# Surrogate-model predictions for real and hypothetical materials (not simulated directly)

* PdBi3 (Im-3, no. 204), interchange of one Pd atom and one Bi atom, charge: 0: ML-DFT-r2SCAN energy required to interchange two atoms on nearby lattice sites 2.46 eV
* Zn6GaSi (P4/mmm, no. 123), interchange of one Ga atom and one Si atom, charge: 0: ML-DFT-r2SCAN energy required to interchange two atoms on nearby lattice sites -0.15 eV
* LaCo2Si2 (P4/nmm, no. 129), interchange of one Co atom and one Si atom, charge: 0: ML-DFT-r2SCAN energy required to interchange two atoms on nearby lattice sites 1.07 eV
* Y4SnTe6Au4 (P-421m, no. 113), interchange of one Au atom and one Te atom, charge: 0: ML-DFT-r2SCAN energy required to interchange two atoms on nearby lattice sites 2.08 eV
* Dy2Ti9P8 (P3, no. 143), interchange of one Ti atom and one P atom, charge: 0: ML-DFT-r2SCAN energy required to interchange two atoms on nearby lattice sites 4.33 eV
* CaPbF4 (I4/mcm, no. 140), interchange of one Pb atom and one Ca atom, charge: 0: ML-DFT-r2SCAN energy required to interchange two atoms on nearby lattice sites 0.35 eV
* Fr5U2S4ICl8 (Immm, no. 71), interchange of one Fr atom and one U atom, charge: 0: ML-r2SCAN+rVV10 energy required to interchange two atoms on nearby lattice sites 3.20 eV
* YPuO4 (P2/c, no. 13), interchange of one Pu atom and one Y atom, charge: 0: ML-DFT-r2SCAN energy required to interchange two atoms on nearby lattice sites 1.15 eV
* BaSe2S (P21, no. 4), interchange of one Ba atom and one S atom, charge: 0: ML-r2SCAN+rVV10 energy required to interchange two atoms on nearby lattice sites 3.06 eV
* Ga6Si2Sb3As2P (Cc, no. 9), interchange of one Sb atom and one Ga atom, charge: 0: ML-DFT-r2SCAN energy required to interchange two atoms on nearby lattice sites 1.81 eV
* C10H14CuO4 (P21/c, no. 14), interchange of one C atom and one Cu atom, charge: 0: ML-DFT-r2SCAN energy required to interchange two atoms on nearby lattice sites 3.24 eV
* CoSc6Br10 (P-1, no. 2), interchange of one Sc atom and one Co atom, charge: 0: ML-r2SCAN+rVV10 energy required to interchange two atoms on nearby lattice sites 3.70 eV
* GeS (P3m1, no. 156), interchange of one S atom and one Ge atom, charge: 0: ML-DFT-r2SCAN energy required to interchange two atoms on nearby lattice sites 2.39 eV
* ordered ZrGe0.5Si0.5 (Amm2, no. 38), interchange of one Ge atom and one Si atom, charge: 0: ML-DFT-r2SCAN energy required to interchange two atoms on nearby lattice sites 0.05 eV
* MgCrB4 (Pbam), Cr and Mg on each other's sites, charge: 0: ML-DFT-r2SCAN energy required to interchange two atoms on nearby lattice sites 1.99 eV
* Cs3Hf4Ru4RhAu4 (F-43m, no. 216), interchange of one Rh atom and one Ru atom, charge: 0: ML-DFT-r2SCAN energy required to interchange two atoms on nearby lattice sites -0.24 eV
* Y2RuO6 (C2, no. 5), interchange of one Ru atom and one O atom, charge: 0: ML-DFT-r2SCAN energy required to interchange two atoms on nearby lattice sites 5.45 eV
* W2In (P-3m1, no. 164), interchange of one In atom and one W atom, charge: 0: ML-DFT-r2SCAN energy required to interchange two atoms on nearby lattice sites 2.23 eV
* CaFe2S4 (Fd-3m, no. 227), interchange of one Fe atom and one Ca atom, charge: 0: ML-DFT-r2SCAN energy required to interchange two atoms on nearby lattice sites 0.74 eV
* BeP2 (C2/c, no. 15), interchange of one Be atom and one P atom, charge: 0: ML-DFT-r2SCAN energy required to interchange two atoms on nearby lattice sites 2.91 eV
* Sr3In3Sn (C2/m, no. 12), interchange of one Sn atom and one Sr atom, charge: 0: ML-DFT-r2SCAN energy required to interchange two atoms on nearby lattice sites 2.37 eV
* LaCrO3 (Pm-3m, no. 221), interchange of one La atom and one Cr atom, charge: 0: ML-r2SCAN+U energy required to interchange two atoms on nearby lattice sites 6.98 eV
* Hf2ZnNiPd4 (P-1, no. 2), interchange of one Hf atom and one Pd atom, charge: 0: ML-DFT-r2SCAN energy required to interchange two atoms on nearby lattice sites 1.65 eV
* MgS2O3 (Pnma, no. 62), interchange of one S atom and one Mg atom, charge: 0: ML-DFT-r2SCAN energy required to interchange two atoms on nearby lattice sites 4.38 eV